Surrogate-model predictions for possibly hypothetical materials

According to ML-HSE06 hybrid DFT, C₂H₅IN₂O₅ [P2₁, No. 4] has a predicted electronic band gap of 4.26 eV.

According to ML-G0W0 with spin-orbit coupling, Li5Ca4Ge2AuO12 [Cm] has a predicted electronic band gap of 4.20 eV.

According to ML-HSE06 hybrid DFT, Ru₂TeS₃ [P2₁, No. 4] has a predicted electronic band gap of 1.27 eV.

At the ML-G0W0 with spin-orbit coupling level, K2Sb2TeS3 [P1] shows a predicted electronic band gap of 2.05 eV.